Estimates for ideal, clean interfaces

When tetragonal Nb5Si3(110) on an orthorhombic Ni2Ge(100) substrate is calculated with ML-predicted r2SCAN+rVV10, the work of separation is 4.05 J/m².
We ran ML-predicted r2SCAN+rVV10 on cubic Au(100) on a hexagonal Mg(0001) substrate and found that its work of separation is 2.8 J/m².
When hexagonal Zn(10-10) on a tetragonal YSi2(103) substrate is calculated with ML-predicted r2SCAN+rVV10, the work of separation is 1.29 J/m².
When cubic Co2MnGe(111) on a tetragonal SnO2(110) substrate is calculated with ML-predicted r2SCAN+rVV10 (remark: this method failed a lab check: work of separation), the work of separation is 1.95 J/m².
When hexagonal Zr(10-10) on a rhombohedral B(01-12) substrate is calculated with ML-predicted r2SCAN+rVV10 (remark: this method failed a lab check: work of separation), the work of separation is 5.28 J/m².
When hexagonal LiPd(0001) on an orthorhombic Ru2Si(100) substrate is calculated with ML-predicted r2SCAN+rVV10, the work of separation is 3.31 J/m².
We ran ML-predicted r2SCAN+rVV10 on cubic NiO(100) on a tetragonal PrSF(001) substrate and found that its work of separation is 0.79 J/m².
We ran ML-predicted r2SCAN+rVV10 on tetragonal Mo5Si3(110) on a cubic Pb(110) substrate and found that its work of separation is 2.06 J/m².
When Zn(0001) on Hf-ended SrHfO3(010) (orthorhombic perovskite structure) is calculated with ML-predicted r2SCAN+rVV10 (remark: this method failed a lab check: a work of adhesion's change between two substrates), the work of separation is 0.77 J/m².
We ran ML-predicted r2SCAN+rVV10 on tetragonal CrO2(100) on a tetragonal Rb2CaH4(001) substrate (remark: this method failed a lab check: work of separation) and found that its work of separation is 0.83 J/m².
When cubic LaPd3(100) on a tetragonal NbRu(110) substrate is calculated with ML-predicted r2SCAN+rVV10, the work of separation is 4.31 J/m².
We ran ML-predicted r2SCAN+rVV10 on cubic CdTe(110) on a trigonal Si3N4(10-10) substrate and found that its work of separation is 0.85 J/m².
We ran ML-predicted r2SCAN+rVV10 on the Ga(010)/B-terminated HfB2(0001) interface (remark: this method has passed no lab check, and failed one on pairs that react) and found that its work of separation is 2.99 J/m².
When tetragonal NbGa3(001) on an orthorhombic CoAsS(010) substrate is calculated with ML-predicted r2SCAN+rVV10 (remark: this method failed a lab check: work of separation), the work of separation is 2.24 J/m².
When tetragonal MoSi2(001) on a cubic YB12(110) substrate is calculated with ML-predicted r2SCAN+rVV10, the work of separation is 3.05 J/m².
When Sb(0001) on O-ended PtCoO2(0001) (delafossite structure) is calculated with ML-predicted r2SCAN+rVV10 (remark: this method has passed no lab check, and failed one on pairs that react), the work of separation is 1.45 J/m².
We ran ML-predicted r2SCAN+rVV10 on hexagonal YGa2(10-11) on a hexagonal InN(11-20) substrate (remark: this method failed a lab check: work of separation) and found that its work of separation is 1.87 J/m².
When Pnma SrSnO3(001) on F-43m BP(110) is calculated with ML-predicted r2SCAN+rVV10, the work of separation is 2.31 J/m².
When tetragonal Zr3Si(100) on a tetragonal SrZnF4(001) substrate is calculated with ML-predicted r2SCAN+rVV10 (remark: this method failed a lab check: work of separation), the work of separation is 1.72 J/m².
We ran ML-predicted r2SCAN+rVV10 on tetragonal Mo5Ge3(101) on a cubic SrTl(111) substrate and found that its work of separation is 2.02 J/m².
When Hf(0001) on AlPO4(10−12) (berlinite structure) is calculated with ML-predicted r2SCAN+rVV10 (remark: this method failed a lab check: a work of adhesion's change between two substrates), the work of separation is 1.92 J/m².
We ran ML-predicted r2SCAN+rVV10 on cubic HoTl(111) on a cubic TiIr3(111) substrate and found that its work of separation is 3.49 J/m².
When hexagonal BaAg5(0001) on a cubic BaNbO3(110) substrate is calculated with ML-predicted r2SCAN+rVV10, the work of separation is 1.13 J/m².
When Pm-3m K3AuO(110) on P21/m ZrS3(001) is calculated with ML-predicted r2SCAN+rVV10, the work of separation is 0.5 J/m².